Estimates from a network trained on simulations for materials that may not exist (not simulated directly).

We ran ML-r2SCAN meta-GGA on Cu1 Li1 S2 (0 1 1) in Cccm and found that its ionization potential is 5.43 eV.

When silver niobate in Pmc21 is calculated with ML-HSE06 hybrid DFT, the formation energy is -1.95 eV/atom.

When the YInO3/La0.5Y0.5Sc0.75In0.25O3 interface, pseudomorphic on LaGa0.75Sc0.25O3(001) is calculated with an ML model of a dielectric-dependent hybrid+SOC (remark: this method failed a lab check), the electron barrier from the first layer into the second is 1.45 eV.

We ran ML-r2SCAN+rVV10 with HSE06 band edges on the Fe (110)/Al2SiO5 (001) interface and found that its electron barrier is 3.39 eV.

We ran ML-r2SCAN meta-GGA on the neutral carbon vacancy in C8 Sc3 Ta5 Zr4 in P3221 (C-rich) and found that its formation energy is 2.50 eV.

When the Au (100)/ML PtTe2 contact is calculated with ML-r2SCAN+rVV10 with HSE06 band edges (remark: this method failed a lab check), the electron barrier is 0.79 eV.

We ran ML-r2SCAN with HSE06's shift on amorphous 79.5ZrO2·8.8P2O5·8.2Ta2O5·3.5HfO2 (remark: a learned potential made the glass; this method failed a lab check) and found that its estimated Tauc gap is 5.06 eV.

When amorphous Si0.66Ba0.34O1.356N0.203 is calculated with ML-r2SCAN+rVV10 (remark: a learned potential made the glass), the formation energy is -2.88 eV/atom.

We ran ML-r2SCAN meta-GGA on amorphous S71Mg29 oxynitride with 14% N (remark: a learned potential made the glass) and found that its estimated gap with tail states is 3.61 eV.

We ran ML-r2SCAN+rVV10 on Bi(0001) on CaO(110) (rock salt structure) (remark: this method failed a lab check) and found that its work of separation is 0.65 J/m².

When the KNbO3/Ba0.5Sr0.5Zr0.25Sn0.75O3 interface, pseudomorphic on Ba0.5Sr0.5TiO3(001) is calculated with an ML model of a dielectric-dependent hybrid+SOC (remark: this method failed a lab check), the hole barrier from the first layer into the second is 0.57 eV.

We ran ML-r2SCAN meta-GGA on a Hf2Ni/ZnS (001) Schottky contact and found that its interface energy is -0.35 J/m².

We ran ML-r2SCAN and r2SCAN+rVV10 on Bi3 Br1 F2 O2 Te1 in P3m1 and found that its electronic permittivity is 6.68.

We ran ML-r2SCAN+rVV10 on the neutral arsenic vacancy in As4 Ho2 Sr3 in Pnnm (As-rich) and found that its formation energy is 3.79 eV.

We ran ML-r2SCAN meta-GGA on Ba1 Ni4 Sc1 Si2 in P-6m2 and found that its shear modulus is 43.1 GPa.

When N2 Nb1 Ti2 (0 1 0) in Immm is calculated with ML-r2SCAN meta-GGA, the work function is 3.23 eV.

When amorphous Si0.52Mg0.4Sc0.08O1.003N0.371 is calculated with ML-HSE06 hybrid DFT (remark: a learned potential made the glass), the estimated gap with tail states is 4.33 eV.

When Al3 Ga1 Sb2 Y10 in R3 is calculated with ML-r2SCAN meta-GGA, the plasma frequency is 1.17 eV.

We ran ML-r2SCAN with HSE06 band edges on a ruthenium substitutional on calcium in calcium orthogermanate in Pbca (remark: further charges may be stable) and found that its transition level above valence band (0/-1) is 4.51 eV.

When Be2 O8 W3 (10-10) in P63mc (from the bulk band edges) is calculated with ML-HSE06 hybrid DFT, the ionization potential is 6.31 eV.

When a dilute Ti impurity in yttrium in Fm-3m is calculated with ML-r2SCAN meta-GGA, the heat of solution from its element is 0.81 eV.

When amorphous Ga5Si6Te53Se36 is calculated with ML-r2SCAN+D3 (remark: a learned potential made the glass), the formation energy is -0.05 eV/atom.

When O1 Sb3 Zr5 in P63/mcm is calculated with ML-r2SCAN meta-GGA, the estimated band gap is 0.00 eV.

We ran ML-r2SCAN meta-GGA on Cu10 Ge5 Ti2 Zr3 in P3m1 and found that its plasma frequency is 1.91 eV.